Q: What does ML-r2SCAN+rVV10 give for bilayer Sb2O3 (remark: this method failed a lab check)?
A: The work of adhesion (Wad) is 0.35 J/m2.

Task: estimate the ML-r2SCAN+rVV10 result for the HgBr2 bilayer (remark: this method failed a lab check).
Answer: work of adhesion (Wad) 0.23 J/m2

Q: What does ML-r2SCAN+rVV10 give for the GaO(OH) bilayer (remark: this method failed a lab check)?
A: The work of adhesion (Wad) is 0.82 J/m2.

Task: estimate the ML-r2SCAN+rVV10 result for the NaScI4O12 bilayer (remark: this method failed a lab check).
Answer: work of adhesion (Wad) 0.70 J/m2